Estimates for ideal, clean interfaces

1. MoP(10$\bar{1}$1)/Nb$_{3}$S$_{4}$(11$\bar{2}$0) junction: ML-predicted r2SCAN+rVV10 work of separation 2.17 J/m2
2. TiN(001) on Si3N4(10−10) (β-silicon nitride structure): ML-predicted r2SCAN+rVV10 (remark: this method failed its lab check) work of separation 1.32 J/m2
3. Cr$_{2}$AlC(10$\bar{1}$0)/InAs(110) junction: ML-predicted r2SCAN+rVV10 (remark: this method failed a lab check: work of separation) work of separation 1.2 J/m2
4. Al(001)/B-terminated CuAl2-structured Mo$_{2}$B(001) interface: ML-predicted r2SCAN+rVV10 (remark: this method has passed no lab check, and failed one on pairs that react) work of separation 3.36 J/m2
5. Fm-3m NaF(100) on Cmc21 Ag5SbS4(010): ML-predicted r2SCAN+rVV10 work of separation 0.21 J/m2
6. I4/mmm BaO2(110) on Ibam Ba2ZnSb2(110): ML-predicted r2SCAN+rVV10 work of separation 0.51 J/m2
7. Ti(0001)/Nb$_{3}$Pt(110) junction: ML-predicted r2SCAN+rVV10 work of separation 4.92 J/m2
8. PbCl$_{2}$(001)/CaMg$_{2}$As$_{2}$(0001) junction: ML-predicted r2SCAN+rVV10 work of separation 0.78 J/m2
9. LaInO$_{3}$(001)/BaZrO$_{3}$(110) junction: ML-predicted r2SCAN+rVV10 work of separation 2.89 J/m2
10. Gd$_{2}$BiO$_{2}$(101)/ScPd$_{3}$(100) junction: ML-predicted r2SCAN+rVV10 work of separation 1.92 J/m2
11. Pm-3n Nb3Sn(100) on R-3m Ti5Al2C3(0001): ML-predicted r2SCAN+rVV10 work of separation 3.92 J/m2
12. Fd-3m NdMg2(111) on Pm-3m Ti3InN(111): ML-predicted r2SCAN+rVV10 work of separation 2.73 J/m2
13. TaIr$_{3}$(111)/FeNi$_{3}$(111) junction: ML-predicted r2SCAN+rVV10 work of separation 4.66 J/m2
14. Ru(0001)/rock salt-structured LiCl(001) interface: ML-predicted r2SCAN+rVV10 (remark: this method failed a lab check: a work of adhesion's change between two substrates) work of separation 0.53 J/m2
15. BPO$_{4}$(100)/BeO(10$\bar{1}$0) junction: ML-predicted r2SCAN+rVV10 work of separation 0.44 J/m2
16. P63/mmc Tl(10-10) on Cmc21 Gd3GaO6(110): ML-predicted r2SCAN+rVV10 (remark: this method failed a lab check: work of separation) work of separation 0.58 J/m2